Calculated results with some random noise added

Q: What does approximate r2SCAN give for Al atom at an interstitial site with charge +1 in litharge-type SnO (remark: r2SCAN's barrier changed by +0.39 eV from the smaller supercell to the larger, so it may not be converged in the cell's size)?
A: The energy barrier for diffusion (excluding formation) (within the (0 0 1) plane) is 1.98 eV.

Q: What does approximate HSE06 give for Mn atom at an interstitial site, q = +3 in crystalline InGaZnO4, with Ga and Zn ordered in rows (unpaired electrons: 4) (remark: In r2SCAN a form with the displaced host atom further from the guest, or the host further rearranged, lies up to 0.1 eV below the lowest compact form)?
A: The rate-limiting migration barrier (along [0 1 0]) is 1.47 eV.

Task: estimate the approximate r2SCAN result for vacancy-assisted Be on Ca sites (with V_Ca) in the -2 charge state in CaF2 (Fm-3m) (fluorite-type).
Answer: migration barrier (in all three dimensions) 1.49 eV

Q: What does approximate HSE06 give for mobile interstitial Ni, q = +1 in Si2N2O (Cmc21) (orthorhombic, unpaired electrons: 1)?
A: The migration barrier (along [0 0 1]) is 0.15 eV.